Output of a DFT surrogate for real and hypothetical materials (not calculations)

| Crystal | Space group | Method | E_form [eV/atom] |
|---|---|---|---|
| trigonal GaLi2Na | P-3m1 | ML-r²SCAN | -0.1 |
| monoclinic Sr4Nb2Ti3 | C2/m | ML-r²SCAN | 0.2 |
| K5OF5 | C2/m | ML-r²SCAN | -2.6 |
| tetragonal Ir2Ta2Au | P4/mbm | ML-r²SCAN | -0.4 |
| SrScHfIr2 | I-4m2 | ML-r²SCAN | -0.8 |
| tetragonal Sn2InKCl6 | P42/m | ML-r2SCAN+rVV10 | -1.4 |
| hexagonal Be2Co3U | P6/mmm | ML-r²SCAN | -0.1 |
| La3Sc10Mo2 | P4/mmm | ML-r²SCAN | 0.1 |